# Approximate values from a learned model for known or invented materials

crystal  symmetry  case  method  remark  ionization potential [eV]
Ga4LiGeSb3  P-42m, no. 111  (001) slab  ML-r2SCAN  -  3.83
Fr2SiH6  Fm-3m, no. 225  (111) slab  ML-r2SCAN  -  3.94
ZnTa2Mg2S4O4  C2, no. 5  (10-1) slab  ML-r2SCAN+U  -  6.44
CrSbSe  P2_13, no. 198  (110) slab  ML-r2SCAN+rVV10  -  5.09
YBiSc2B4O12  P-1, no. 2  (-112) slab  ML-r2SCAN  -  6.61
MgLiRbGeTe4  I-4, no. 82  (100) slab  ML-r2SCAN+rVV10  -  5.54
La(OH)3  P63/m  (10-10) surface  ML-r2SCAN+rVV10  -  5.87
ZnTm2S4  Pnma, no. 62  (001) slab  ML-r2SCAN+rVV10  4f levels left out  6.49
Ag2Nb3Ti2Cl7O5  C2/c, no. 15  (100) slab  ML-r2SCAN+U  -  4.97
Al4BeSrBa4N8  Pnn2, no. 34  (010) slab  ML-r2SCAN  -  1.63
Al4Zn3Ba4Si16  P-43n, no. 218  (110) slab  ML-r2SCAN  -  3.75
ZnTiO3  C2/c  (010) surface  ML-r2SCAN  -  7.16
Mn2In2Si4Ni2O15  P2_1/c, no. 14  (010) slab  ML-r2SCAN+U  -  5.91
BaSnS3  Pnma  (001) surface  ML-r2SCAN+rVV10  -  6.39
TbMnO3  P63cm  (10-12) surface  ML-r2SCAN  4f levels left out  4.83
GdI2Cl  C2/m, no. 12  (001) slab  ML-r2SCAN+rVV10  -  7.08